Read every value below as a machine-learned estimate of what the stated method would give, not as a calculation or measurement. Some random noise has been added.

Property: segregation energy (final minus initial energy as the dopant leaves the semiconductor interior for the best interface site); system: an interstitial Ag atom where a-La0.6Al0.4O1.5 meets Ge(100) (remark: an idealized interface; a learned potential made the glass); surrogate DFT-r2SCAN value: -2.12 eV.
The dopant segregation energy (best interface site relative to the semiconductor interior, negative if the interface is preferred) that surrogate DFT-r2SCAN assigns to the Ti interstitial located at the Si(110)/Zr5Ge3 boundary (remark: an idealized interface) is about -2.1 eV.
For the Ta interstitial at the buried interface of TiNi2Ga (relaxed from COD 1522461)-covered Si(111) (remark: an idealized interface), the interface segregation energy at the surrogate DFT-r2SCAN level of theory is -1.7 eV.
If you need the bulk-to-interface segregation energy for the La (fcc)/Ge(111) heterointerface hosting one B atom in an interstitial position (remark: an idealized interface), surrogate DFT-r2SCAN gives -3.79 eV.
For substitutional Mg on the Si site at the junction of Ti5Sn3 and Si(111) (remark: an idealized interface), we find the surrogate DFT-r2SCAN solute segregation energy (energy with the dopant at its preferred interface site less that with it in the semiconductor) to be -3.0 eV.
At the surrogate DFT-r2SCAN level, the segregation energy per dopant atom for an extra Ag atom between lattice sites at the interface of Si(111) with an overlayer of Fe3Si (remark: an idealized interface) is about -1.5 eV.
Question: For S on the Si sublattice at the junction of Ti5Sn3 and Si(100) (remark: an idealized interface), what is the interface segregation energy (lowest-energy interface site minus semiconductor bulk site) in surrogate DFT-r2SCAN? Answer: -3.2 eV.
Result for one Mn atom in an interstitial position at the Si(111) face beneath a layer of Hf5Ge3 (remark: an idealized interface), surrogate DFT-r2SCAN level, segregation energy per dopant atom: -3.8 eV.
